compound; symmetry; method; clamped-ion dielectric permittivity ε(∞)
HfLaSbO6; #2; ML-r2SCAN meta-GGA; 3.87
Mg5ScNbVO10; P21; ML-r2SCAN meta-GGA; 4.47
Cs3B2Cl9; #194; ML-HSE06 hybrid DFT; 2.56
CuMn2(PO4)2; P21/c; ML-HSE06 hybrid DFT; 3.07